Estimates, from a fitted model

# ML-estimated C11 [GPa]; ML-estimated melting temperature [K]; ML-estimated bulk modulus [GPa]
Cr3P7: 315, 1500, 162
MgNi: 125, 1300, 86
Fe0.65Co0.35 (Fm-3m, cubic): 231, 1700, 172
Fe0.56Ni3.44: 247, 1600, 186
LaNi4Sb12: 157, 1200, 86
PrTiV: 94, 1200, 61
HoNi2B2N: 320, 1900, 205
CsZnBO3: 86, 1200, 46.7
SeI6: 13.3, 380, 9.1
SnZn2: 81, 600, 57
Ti2Tb2Se7: 117, 1500, 70
Cs3Sb1.87Bi0.13Cl9: 23.6, 890, 13.6
RbSrF3: 87, 1400, 42.7
Co0.57Mn0.43Cr2O4: 265, 2200, 206
CoCrFe: 247, 1500, 176
Ir0.8Hf0.2Sb: 244, 1700, 152